Q: What does ML-r2SCAN with HSE06 band edges give for CaAl2 in contact with Si(001), with Mg segregated at the interface (remark: this method failed a lab check)?
A: The electron barrier height is 0.31 eV.

Task: estimate the ML-r2SCAN+rVV10 with HSE06 band edges result for Pnma NdBO3(101) on F-43m NbFeSb(110) (remark: 4f levels left out).
Answer: valence band offset of NdBO3 with respect to NbFeSb -3.57 eV

Task: estimate the ML-RPBE result for the (1 -1 1) face of triclinic NbLa2Ba2As5 in P-1, #2.
Answer: DFT (RPBE) adsorption energy for S* -1.12 eV

Q: What does ML-DFT (r2SCAN) give for the Ru3W/a-HfO2 interface (remark: a learned potential made the glass)?
A: The work of adhesion Wad for rigid separation is 2.15 J/m^2.

Q: What does ML-DFT (r2SCAN) give for the (1 0 1) face of tetragonal Rh2MoMg in P4/mmm, #123?
A: The surface energy is 2.17 J/m^2.

Task: estimate the ML-DFT (r2SCAN) result for tetragonal Al3Pt2Ti2Sc in I4mm, #107.
Answer: estimated energy band gap 0.00 eV

Task: estimate the ML-DFT (r2SCAN) result for the (1 0 -2) face of triclinic C4H4N6O7 in P-1, #2 (from the bulk band edges).
Answer: IP 7.10 eV

Task: estimate the ML model of the study of a defect (r2SCAN+rVV10, against HSE06's band edges) result for a H interstitial defect (H_{i}) in tetragonal In3AgAs2Te2 in P-4m2, #115 (remark: further charges may be stable).
Answer: defect formation energy at mid-gap under the most favorable growth conditions 1.41 eV

Task: estimate the ML-DFT (r2SCAN) result for RbLa(CO3)2 in Pmm2.
Answer: shear modulus μ 24.3 GPa

Q: What does ML-r2SCAN+rVV10 with HSE06 band edges give for Zn on Sn's site in MgCdSn2As4 in I-4 (in the growth that favours it most) (remark: further charges may be stable)?
A: The defect formation energy E^f for a mid-gap Fermi level is 1.41 eV.

Task: estimate the ML-DFT (r2SCAN) result for orthorhombic In2RuMnMg2 in Ibam, #72.
Answer: estimated energy band gap 0.00 eV

Q: What does ML-r2SCAN+rVV10 with HSE06 band edges give for TaC(100) (Fm-3m) on a LiCl(100) (Fm-3m) substrate (remark: this method failed a lab check)?
A: The electron barrier height is 3.32 eV.

Q: What does ML-r2SCAN with HSE06 band edges give for an O-on-P antisite (OP) in hexagonal Zn3AlO3P in P63/mmc, #194 (remark: further charges may be stable)?
A: The (+1/0) defect level above the top of the valence band is 1.83 eV.

Q: What does ML-hybrid DFT (HSE06) give for triclinic C7H7Ag2ClO8S in P-1, #2?
A: The estimated energy band gap is 3.63 eV.

Q: What does ML-r2SCAN+rVV10 give for amorphous silicon-boron-nitrogen-hydrogen (21 at.% Si, 14 at.% B, 41 at.% N and 24 at.% H, 2.367 g/cc) (remark: a learned potential made the glass)?
A: The modulus of elasticity in tension is 145 GPa.

Q: What does ML-hybrid DFT (HSE06) give for Er2RhAs in C2/c (remark: 4f levels left out)?
A: The estimated energy band gap is 0.00 eV.

Q: What does ML-r2SCAN+rVV10, without spin-orbit coupling, over all directions give for Sn4SF6 in Cmc21?
A: The electron effective mass m* is 0.92 m_e.

Q: What does ML-r2SCAN+rVV10 give for a-Lu0.62Si0.32Ti0.06O1.69 (remark: a learned potential made the glass)?
A: The formation energy relative to the pure elements is -3.48 eV/atom.

Task: estimate the ML-r2SCAN+rVV10 result for amorphous tellurium barium oxynitride (Ba/(Te+Ba) = 0.41, N/(N+O) = 0.42) (remark: a learned potential made the glass).
Answer: formation energy relative to the pure elements -1.34 eV/atom

Q: What does ML-r2SCAN+U give for VWO4 in C2/m?
A: The ε_inf is 6.39.

Task: estimate the ML-DFT (r2SCAN) result for tetragonal Au2Pd3Ag2K in P4/mmm, #123.
Answer: bulk modulus B0 81 GPa

Task: estimate the ML-r2SCAN+rVV10 result for tetragonal MgTl2SiSe4 in I-42m, #121.
Answer: enthalpy of formation -0.76 eV/atom

Q: What does ML-r2SCAN with HSE06 band edges give for ScPd3 on AlGaAs2(001) (remark: this method failed a lab check)?
A: The electron barrier height is 0.82 eV.

Task: estimate the ML-DFT (r2SCAN) result for a-La0.22Ge0.27Se0.51 (remark: a learned potential made the glass).
Answer: static k value 20.6